Estimates for ideal, clean interfaces

## Cmc21 HfGeTe4(010) with a Pm-3m NbIr3(110) overlayer
ML-r2SCAN+rVV10 results
remark: this method failed a lab check: work of separation
W_sep: 2.43 J m⁻²

## P6/mmm NbAu2(11-20) with an Im-3m W(110) overlayer
ML-r2SCAN+rVV10 results
W_sep: 5.32 J m⁻²

## Pm-3m CsCl(110) with a P21/c TlAsS2(001) overlayer
ML-r2SCAN+rVV10 results
W_sep: 0.28 J m⁻²

## Pna21 BiInO3(010) with an I41md NbP(101) overlayer
ML-r2SCAN+rVV10 results
remark: this method failed a lab check: work of separation
W_sep: 2.38 J m⁻²

## Fm-3m Rb2SnCl6(110) with a Fm-3m Ni(110) overlayer
ML-r2SCAN+rVV10 results
remark: this method failed a lab check: work of separation
W_sep: 1.31 J m⁻²

## C2/m In2Ge2O7(110) with a R-3 ZnGeO3(0001) overlayer
ML-r2SCAN+rVV10 results
W_sep: 0.73 J m⁻²

## Pmmn Cu3Al(021) with a Pm-3m ScAl3(100) overlayer
ML-r2SCAN+rVV10 results
W_sep: 2.71 J m⁻²

## R3m KBrO3(11-20) with a Fm-3m RbI(100) overlayer
ML-r2SCAN+rVV10 results
W_sep: 0.23 J m⁻²

## Ni(001) on Ti-ended TiB2(0001) (aluminium diboride structure)
ML-r2SCAN+rVV10 results
remark: this method has passed no lab check, and failed one on pairs that react
W_sep: 5.93 J m⁻²

## interface between Mo(110) and Si-terminated A15-structured V3Si(111)
ML-r2SCAN+rVV10 results
remark: this method has passed no lab check, and failed one on pairs that react
W_sep: 4.53 J m⁻²

## Cmcm InI(001) with an I4/mcm V5Si3(110) overlayer
ML-r2SCAN+rVV10 results
remark: this method failed a lab check: work of separation
W_sep: 1.62 J m⁻²

## P63/mmc Re(10-11) with a Fm-3m Pd(100) overlayer
ML-r2SCAN+rVV10 results
W_sep: 5.09 J m⁻²

## P63/mmc InSe(0001) with a P-3m1 La2O3(01-11) overlayer
ML-r2SCAN+rVV10 results
W_sep: 0.37 J m⁻²

## P213 RhSi(100) with a Pm-3m NbIr3(111) overlayer
ML-r2SCAN+rVV10 results
W_sep: 4.19 J m⁻²

## Pnma TiSi(110) on I4/mmm Gd2BiO2(101)
ML-r2SCAN+rVV10 results
W_sep: 1.57 J m⁻²

## P6/mmm AlB2(10-12) with an Im-3m Ta(100) overlayer
ML-r2SCAN+rVV10 results
W_sep: 4.26 J m⁻²

## P6/mmm HfB2(11-20) on Pm-3m YZn(100)
ML-r2SCAN+rVV10 results
W_sep: 3.66 J m⁻²

## I-42d CdSnP2(100) with a Pm-3m BaSnO3(100) overlayer
ML-r2SCAN+rVV10 results
W_sep: 0.95 J m⁻²

## Fd-3m LuIr2(111) on C2/m TaSb2(001)
ML-r2SCAN+rVV10 results
W_sep: 4 J m⁻²

## P-3m1 ZrS2(0001) with a Fm-3m Rh(111) overlayer
ML-r2SCAN+rVV10 results
remark: this method failed a lab check: work of separation
W_sep: 1.57 J m⁻²

## Pnma Nb2C(100) with an I41/amd Mo2N(001) overlayer
ML-r2SCAN+rVV10 results
W_sep: 3.92 J m⁻²

## Fddd RuGa2(010) with a P41212 TeO2(101) overlayer
ML-r2SCAN+rVV10 results
W_sep: 1.49 J m⁻²

## I-4 Cu2ZnGeTe4(001) with a P6/mmm LaGa2(10-12) overlayer
ML-r2SCAN+rVV10 results
remark: this method failed a lab check: work of separation
W_sep: 2.23 J m⁻²

## Fddd TiSi2(111) on Cmcm NiB(010)
ML-r2SCAN+rVV10 results
W_sep: 2.33 J m⁻²